Calculated results with some random noise added

With approximate HSE06, we obtain for La in place of one Hf atom paired with substitutional La on the Zr sublattice in Hf0.5Zr0.5O2 in hafnia's polar orthorhombic form, with Hf and Zr in alternate (001) planes (remark: the host may rearrange around La_Hf–La_Zr(+2); the host may rearrange around La_Hf(+2); the host may rearrange around La_Zr(+2)) a binding energy (positive if they attract) (Fermi level at the host's own trapped hole's level) of 0.58 eV.

With approximate HSE06, we obtain for a nearest-neighbor pair of a Sr_Hf substitution and Al in place of one Hf atom in monoclinic HfO2 [P21/c] (remark: the host may rearrange around Al_Hf–Sr_Hf(0); the host may rearrange around Sr_Hf(0)) a neutral complex dissociation energy of 1.24 eV.

Calculations on the Cl_O-Ge_Al complex in α-Al2O3 with approximate HSE06 (remark: the host may rearrange around Cl_O(-1)) yield a binding energy (attraction positive) for Cl_O(-1) + Ge_Al(-1) → Cl_O–Ge_Al(-2) of 2.47 eV.

With approximate HSE06, we obtain for the Ti_Hf-V_Si complex in zircon-type HfSiO4 (remark: Ti_Hf–v_Si(-4) may not be converged; Ti_Hf–v_Si can rearrange into a lower defect; v_Si(-4) may not be converged; v_Si can rearrange into a lower defect) an energy gain upon Ti_Hf(0) + v_Si(-4) → Ti_Hf–v_Si(-4) of 0.88 eV.

Calculations on Zn on Ga's site next to interstitial F in wurtzite GaN [P63mc] with approximate HSE06 (remark: Zn_Ga–F_i(+1) can rearrange into a lower defect; Zn_Ga–F_i can rearrange into a lower defect) yield a charge transition level (+1/0) below the conduction band minimum of 3.25 eV.

Calculations on C on the N sublattice and H at an interstitial site side by side in orthorhombic Si2N2O with approximate HSE06 yield a binding energy of the pair in charge state 0 of 2.8 eV.

With approximate HSE06, we obtain for a single Y atom replacing Ti adjacent to the Al-on-Ti substitution in anatase TiO2 [I41/amd] a binding energy (positive if they attract) (Al_Ti(-1) + Y_Ti(-1) → Al_Ti–Y_Ti(-2)) of 0 eV.

With approximate HSE06, we obtain for the Al-on-C substitution adjacent to Si at a site normally held by C in cubic diamond (C) a position of the -1/-3 level above the VBM of 5.06 eV.